Properties predicted by machine learning for possibly hypothetical materials

Ba0.5Pb0.5Hf0.25Ti0.75O3/sodium tantalate heterostructure, coherently strained to (001)-oriented KTaO3 | an ML model of a dielectric-dependent hybrid + spin-orbit coupling (remark: this method failed a lab check) | valence band offset (first layer relative to the second layer): 0.8 eV
barium titanate/YIn0.75Lu0.25O3 heterostructure, coherently strained to (001)-oriented PbTiO3 | an ML model of a dielectric-dependent hybrid + spin-orbit coupling (remark: this method failed a lab check) | valence band offset (first layer relative to the second layer): 0.0 eV
strontium hafnate/BiSc0.25Lu0.75O3 heterostructure, coherently strained to (001)-oriented PrScO3 | an ML model of a dielectric-dependent hybrid + spin-orbit coupling (remark: this method failed a lab check) | valence band offset (first layer relative to the second layer): -1.4 eV
β-In0.25Ga1.75O3/β-AlIn0.5Ga0.5O3 on β-Sc0.25In0.25Ga1.5O3(−201) | an ML model of a dielectric-dependent hybrid + spin-orbit coupling (remark: this method failed a lab check) | valence band offset (first layer relative to the second layer): -0.1 eV
β-AlIn0.25Ga0.75O3/β-Al1.5In0.25Ga0.25O3 heterostructure, coherently strained to (010)-oriented β-Ga2O3 | an ML model of a dielectric-dependent hybrid + spin-orbit coupling (remark: this method failed a lab check) | valence band offset (first layer relative to the second layer): 0.1 eV
bismuth scandate/PbHf0.25Ti0.75O3 heterostructure, coherently strained to (001)-oriented SrTiO3 | an ML model of a dielectric-dependent hybrid + spin-orbit coupling (remark: this method failed a lab check) | valence band offset (first layer relative to the second layer): -0.1 eV
BiLuO3/LaGa0.25Sc0.75O3 heterostructure, coherently strained to (001)-oriented SrSnO3 | an ML model of a dielectric-dependent hybrid + spin-orbit coupling (remark: this method failed a lab check) | valence band offset (first layer relative to the second layer): 1.0 eV
SrSn0.25Ti0.75O3/K0.5Ag0.5TaO3 heterostructure, coherently strained to (001)-oriented NaNbO3 | an ML model of a dielectric-dependent hybrid + spin-orbit coupling (remark: this method failed a lab check) | valence band offset (first layer relative to the second layer): -0.4 eV
LaScO3/BaTiO3 on PbTiO3(001) | an ML model of a dielectric-dependent hybrid + spin-orbit coupling (remark: this method failed a lab check) | valence band offset (first layer relative to the second layer): -0.2 eV
Sr0.5Pb0.5Ti0.75Ge0.25O3/strontium titanate heterostructure, coherently strained to (001)-oriented LaAlO3 | an ML model of a dielectric-dependent hybrid + spin-orbit coupling (remark: this method failed a lab check) | valence band offset (first layer relative to the second layer): 1.1 eV
β-Al1.25In0.25Ga0.5O3/β-AlIn0.5Ga0.5O3 heterostructure, coherently strained to (001)-oriented β-Al0.5Ga1.5O3 | an ML model of a dielectric-dependent hybrid + spin-orbit coupling (remark: this method failed a lab check) | valence band offset (first layer relative to the second layer): -0.3 eV
β-(Al0.625Ga0.375)2O3/β-Al0.5In0.5GaO3 heterostructure, coherently strained to (001)-oriented β-Al0.25Ga1.75O3 | an ML model of a dielectric-dependent hybrid + spin-orbit coupling (remark: this method failed a lab check) | valence band offset (first layer relative to the second layer): -0.5 eV
sodium antimonate/yttrium scandate heterostructure, coherently strained to (001)-oriented BaTiO3 | an ML model of a dielectric-dependent hybrid + spin-orbit coupling (remark: this method failed a lab check) | valence band offset (first layer relative to the second layer): -0.7 eV
LaAl0.5Sc0.5O3/SrZr0.5Hf0.5O3 heterostructure, coherently strained to (001)-oriented SrTiO3 | an ML model of a dielectric-dependent hybrid + spin-orbit coupling (remark: this method failed a lab check) | valence band offset (first layer relative to the second layer): 0.4 eV
strontium stannate/sodium tantalate heterostructure, coherently strained to (001)-oriented KNbO3 | an ML model of a dielectric-dependent hybrid + spin-orbit coupling (remark: this method failed a lab check) | valence band offset (first layer relative to the second layer): -0.5 eV
β-Ga2O3/β-AlGaO3 heterostructure, coherently strained to (001)-oriented β-Al1.5In0.25Ga0.25O3 | an ML model of a dielectric-dependent hybrid + spin-orbit coupling (remark: this method failed a lab check) | valence band offset (first layer relative to the second layer): 0.1 eV